# Values estimated by a neural network for real and hypothetical materials (not first-principles results)

Crystal  Symmetry  System  Functional  Remark  Ionization potential (IP) [eV]
SnZr3O8 (001) surface  P-1  -  ML-r2SCAN meta-GGA  -  7.1
InCu2BS4 (310) surface  I-4  -  ML-r2SCAN meta-GGA  -  5.3
Hf2Tl6O7 (11-20) surface  R-3  -  ML-r2SCAN+rVV10  -  4.8
Mo4Pr2O15 (101) surface  P-1  -  ML-r2SCAN meta-GGA  4f levels left out  7.7
MgZn2O3  P21  (001) surface  ML-r2SCAN+rVV10  -  6.2
TaSnRaNaO6 (110) surface  F-43m  -  ML-r2SCAN meta-GGA  -  6.2
Nd10S19 (100) surface  P4_2/n  -  ML-r2SCAN meta-GGA  4f levels left out  4.8
V5Ga3O12 (211) surface  I2_12_12_1  -  ML-r2SCAN+U+rVV10  -  4.9
VMgP2O7 (011) surface  P2_1/c  -  ML-r2SCAN+U  -  4.3
VS2O7 (010) surface  Fdd2  -  ML-r2SCAN meta-GGA  -  7.1
Co4Fe6Ca3Te2O24 (001) surface  Cm  -  ML-r2SCAN meta-GGA  -  5.1
CdIn2SiP4  I-42m  (213) surface  ML-r2SCAN+rVV10  -  5.5
Sc3Co5O12  P21/m  (100) surface  ML-r2SCAN meta-GGA  -  4.8
DyAsSe4 (001) surface  P-1  -  ML-r2SCAN meta-GGA  4f levels left out  6.2
SiNi2Bi2MoO10 (010) surface  P-1  -  ML-r2SCAN meta-GGA  -  6.1
TlPuV2O8  C2/m  (100) surface  ML-r2SCAN meta-GGA  -  6.8
AgZn2InS4  Pmn21  (110) surface  ML-r2SCAN+rVV10  -  6.1
TiP3N6 (001) surface  C2  -  ML-r2SCAN+rVV10  -  5.3
GaTmF6 (01-12) surface  R-3  -  ML-r2SCAN meta-GGA  4f levels left out  9.8
C16H15NO2  P1  (01-2) surface  ML-r2SCAN+rVV10  -  5.4
YF3 (101) surface  P4/nmm  -  ML-r2SCAN meta-GGA  -  9.1
BiLuS3 (12-32) surface  R3c  -  ML-r2SCAN+rVV10  -  5.7
YBa2CsH4O2 (001) surface  I4/mmm  -  ML-r2SCAN meta-GGA  -  2.8
Ho2YLuBa4O10 (100) surface  P-1  -  ML-r2SCAN meta-GGA  4f levels left out  4.1